Crystal & Symmetry & Case & Functional & Migration barrier [eV] \\
\hline
BiCoTe$_3$ & No. 10 & tellurium vacancy ($\mathrm{V_{Te}}$) diffusion, ion charge: -2, path: the easiest & ML-HSE06 on a learned potential's paths & 1.20 \\
monoclinic CuDy2B8O16 & P2_1/c & O vacancy diffusion, ion charge: -2, path: the easiest & ML-HSE06 on a learned potential's paths & 1.04 \\
Y$_2$Te & No. 164 & yttrium vacancy ($\mathrm{V_{Y}}$) diffusion, path: the easiest & ML-r2SCAN+rVV10 on a learned potential's paths & 1.12 \\
Dy$_6$Ni$_2$Ga & No. 71 & dysprosium vacancy ($\mathrm{V_{Dy}}$) diffusion, path: the easiest & ML-r2SCAN on a learned potential's paths & 0.67 \\
BaLa$_3$S$_4$ & No. 22 & barium vacancy ($\mathrm{V_{Ba}}$) diffusion, path: the easiest & ML-r2SCAN+rVV10 on a learned potential's paths & 1.45 \\
orthorhombic SrLiNaBr4 & Imma & diffusion of interstitial Li, ion charge: 1, path: the easiest & ML-HSE06 on a learned potential's paths & 0.13 \\
Sc9Ti3Cu3O19 & R32 & O migration by the vacancy mechanism, charge: -2, path: the easiest & ML-r2SCAN+rVV10 on a learned potential's paths & 1.07 \\
Mg$_3$V$_2$O$_8$ & No. 64 & magnesium vacancy ($\mathrm{Vac_{Mg}}$) diffusion, ion charge: 2, path: the easiest & ML-HSE06 on a learned potential's paths & 1.09 \\
CaMgIn & P-62m & In migration by the interstitial mechanism, path: the easiest & ML-r2SCAN on a learned potential's paths & 0.38 \\
Y$_2$PdSi$_2$ & No. 71 & $\mathrm{Si_{i}}$ migration, path: the easiest & ML-r2SCAN on a learned potential's paths & 1.01 \\
Ba$_4$ScTa$_2$FeO$_{12}$ & No. 14 & oxygen vacancy ($\mathrm{V_{O}}$) diffusion, ion charge: -2, path: the easiest & ML-r2SCAN+U on a learned potential's paths & 1.00 \\
Ba$_3$Pr$_6$Sc$_2$Nb$_2$SeO$_{19}$ & No. 123 & oxygen vacancy ($\mathrm{V_{O}}$) diffusion, ion charge: -2, path: the easiest & ML-HSE06 on a learned potential's paths & 0.70 \\
GaP & No. 216 & gallium vacancy ($\mathrm{V_{Ga}}$) diffusion, ion charge: 3, path: the easiest & ML-r2SCAN on a learned potential's paths & 2.02 \\
Al$_2$Se$_3$ & No. 167 & selenium vacancy ($\mathrm{V_{Se}}$) diffusion, ion charge: -2, path: the easiest & ML-r2SCAN on a learned potential's paths & 1.35 \\
AgZn$_2$InTe$_4$ & No. 121 & $\mathrm{Ag_{i}}$ migration, ion charge: 1, path: the easiest & ML-r2SCAN on a learned potential's paths & 0.26 \\
SrMg$_{15}$Se$_8$S$_8$ & No. 62 & $\mathrm{Mg_{i}}$ migration, ion charge: 1, path: the easiest & ML-HSE06 on a learned potential's paths & 0.92 \\
Sr$_3$As$_4$O$_{12}$Cl$_2$ & No. 147 & arsenic vacancy ($\mathrm{V_{As}}$) diffusion, ion charge: 3, path: the easiest & ML-HSE06 on a learned potential's paths & 1.58 \\
NiTiO$_3$ & No. 148 & $\mathrm{Ni_{i}}$ migration, ion charge: 2, path: the easiest & ML-r2SCAN on a learned potential's paths & 2.43 \\
Zn$_2$Ag$_2$AsO$_5$F$_3$ & No. 4 & fluorine vacancy ($\mathrm{V_{F}}$) diffusion, ion charge: -1, path: the easiest & ML-r2SCAN on a learned potential's paths & 0.51 \\
Bi$_2$O$_3$ & No. 220 & bismuth vacancy ($\mathrm{V_{Bi}}$) diffusion, ion charge: 1, path: the easiest & ML-HSE06 on a learned potential's paths & 1.11 \\
Pb2AmGeO6 & I4mm & Pb migration by the interstitial mechanism, charge: 2, path: the easiest & ML-HSE06 on a learned potential's paths & 0.10 \\
Na$_2$LiTi$_3$H$_3$F$_{18}$ & No. 1 & lithium vacancy ($\mathrm{V_{Li}}$) diffusion, ion charge: 2, path: the easiest & ML-HSE06 on a learned potential's paths & 0.91 \\
AlMo3N5 & P21 & N migration by the vacancy mechanism, path: the easiest & ML-r2SCAN on a learned potential's paths & 2.42 \\
ScZr$_3$ & No. 221 & zirconium vacancy ($\mathrm{V_{Zr}}$) diffusion, path: the easiest & ML-r2SCAN on a learned potential's paths & 0.66 \\